Approximate values from a learned model for materials that may not exist (not calculations).

According to ML-r2SCAN with HSE06 band edges, the Ta3B4/O-terminated diamond (111) metal-semiconductor junction (remark: this method failed a lab check) has an electron barrier of 3.6 eV.
At the ML-HSE06 level, F substituting for Se in Ag2 Cd1 Se3 Si1 Te1 in Cm (remark: further charges may be stable) shows a transition level above valence band (+1/0) of 1.2 eV.